At the ML-PBEsol level, Ti2Zr8As5N5 [P3m1] shows a ρ(300 K) of 52 μΩ·cm.
At the ML-r2SCAN level, Sr4S3 [P4/mmm] shows a ρ(300 K) of 49 μΩ·cm.
At the ML-r2SCAN level, PdTb4N3 [P63/mmc] shows a ρ(300 K) of 50 μΩ·cm.
At the ML-r2SCAN level, Y3Nb6Fe4Pd2 [P4/nmm] shows a ρ(300 K) of 57 μΩ·cm.
According to ML-r2SCAN, HfMgB4 [P6/mmm] has a ρ(300 K) of 10.0 μΩ·cm.
At the ML-r2SCAN level, RhMg2Sc [P4mm] shows a ρ(300 K) of 12.4 μΩ·cm.
At the ML-r2SCAN level, Mn2Ga4Fe5Pd2 [P4/m] shows a ρ(300 K) of 32.0 μΩ·cm.
According to ML-PBEsol with spin–orbit coupling, WCr2Ni9 [P4/mmm] has a ρ(300 K) of 35.7 μΩ·cm.
At the ML-r2SCAN level, ZnIrAl2 [P4/n] shows a ρ(300 K) of 22.9 μΩ·cm.
At the ML-r2SCAN level, Co2PdAs [F-43m] shows a ρ(300 K) of 23.4 μΩ·cm.
At the ML-PBEsol level, La4Ni2Zn3 [C2/m] shows a ρ(300 K) of 122 μΩ·cm.
According to ML-r2SCAN, CoCa2Ge2 [C2/m] has a ρ(300 K) of 79 μΩ·cm.